# Neural-network predictions for materials that may not exist (not calculations)

monoclinic Pd₅B₂(100) on a kesterite Cu₂ZnSnS₄(100) substrate
functional: ML-r2SCAN+rVV10
remark: this method failed a lab check
work of separation W_sep: 1.82 J/m2

amorphous Si₀.₅₁Al₀.₃₇Mg₀.₁₂O₁.₆₉
functional: ML-r2SCAN with HSE06's shift
remark: a learned potential made the glass; this method failed a lab check
estimated optical gap E_opt from Tauc extrapolation: 6.23 eV

RhAlPt3 (P21/m)
functional: ML-DFT (r2SCAN)
ΔH_f: -0.52 eV/atom

amorphous Ge18Nb64Se18
functional: ML-r2SCAN with HSE06's shift
remark: a learned potential made the glass; this method failed a lab check
estimated optical gap E_opt from Tauc extrapolation: 2.68 eV

anti-Ruddlesden-Popper Ca₄P₂O(101) on a rhombohedral RbYS₂(112̄0) substrate
functional: ML-r2SCAN+rVV10
remark: this method failed a lab check
work of separation W_sep: 0.86 J/m2

Bi₃TiSr₇ (#20), (110)-oriented surface
functional: ML-DFT (r2SCAN)
work function Φ: 2.49 eV

ZrVZnRu₈ (#18)
functional: ML-DFT (r2SCAN)
modulus of elasticity in shear: 103 GPa

Ba₃Yb₂O₅Po (#123)
functional: ML-DFT (r2SCAN)
modulus of elasticity in shear: 39.2 GPa